Estimates, from a fitted model

# ML-estimated Debye temperature Θ_D [K]; ML-estimated average atomic volume [Å³]; ML-estimated thermal conductivity k [W m⁻¹ K⁻¹]; ML-estimated enthalpy of formation from the elements [eV/at.]
Cr<sub>3</sub>N<sub>2</sub>: 680 9.32 14.0 -0.52
Nb<sub>4.8</sub>Co<sub>8.2</sub>: 420 13.10 14.1 -0.18
Cr<sub>2</sub>Mo: 530 13.10 64 0.04
Gd<sub>3</sub>Sn: 190 29.5 6.1 -0.58
Dy4Fe2Tc4Os2O21: 400 11.91 3.34 -2.29
AlSb2: 250 26.9 6.9 -0.16
Co<sub>0.6</sub>Ga<sub>0.4</sub>P: 460 14.08 10.6 -0.51
Zr<sub>2</sub>Ni<sub>0.89</sub>Fe<sub>0.11</sub>: 230 18.50 6.0 -0.35
Zr2Fe0.52Ni0.48: 240 18.77 6.3 -0.29
Sc<sub>6</sub>RuPt<sub>2</sub>: 250 19.89 4.38 -0.84
NdNiN<sub>2</sub>: 410 12.57 7.5 -0.86
Er<sub>5</sub>Zr<sub>3</sub>Ni<sub>6.4</sub>Sr<sub>9.6</sub>Sb<sub>12</sub> (P-62m, no. 189): 240 25.5 3.31 -0.94
Bi<sub>2</sub>Cr<sub>3</sub>S<sub>2</sub>: 200 20.0 1.66 -0.42
AgGe3B3S: 390 15.08 4.63 -0.06
Al1.01Cu0.2029Co0.2921Ni0.495: 520 12.34 37.3 -0.54
Sr<sub>3</sub>Sb<sub>8</sub>Pd<sub>4</sub>: 210 25.3 10.5 -0.73
ZrAl<sub>8</sub>Cd<sub>4</sub>: 340 18.74 21.7 -0.12
Sm<sub>2</sub>Zr<sub>1.6</sub>Ti<sub>0.4</sub>O<sub>7</sub>: 510 13.23 1.52 -3.76
Sn<sub>2</sub>PbAu<sub>2</sub>: 140 23.9 29.5 -0.15
SrNiSe<sub>2</sub>: 240 22.6 1.46 -1.21
NbErB: 340 16.95 22.0 -0.46
V<sub>4</sub>Te<sub>3</sub>Br<sub>2</sub> (Pmmn, no. 59): 190 23.8 2.85 -0.74
EuBPd2: 230 16.51 11.3 -0.62
Hf<sub>8</sub>Sc<sub>2</sub>Co: 200 21.7 5.7 -0.14
CeNiSi: 270 19.26 4.39 -0.76
Ta<sub>2</sub>V<sub>1.87</sub>Si<sub>2.13</sub>: 460 14.58 16.6 -0.60
Mg<sub>4</sub>Ni<sub>7</sub>As<sub>6</sub>: 310 14.60 13.9 -0.46
Ge<sub>3</sub>Rh: 350 16.79 10.1 -0.25
BRh<sub>2</sub>: 370 11.39 20.0 -0.26
Zn2GeW3O13: 360 11.84 2.18 -2.07
Rb<sub>2</sub>Rh<sub>7</sub>: 240 19.14 24.2 0.17
GdGe6V6 (P6/mmm): 490 15.44 5.1 -0.46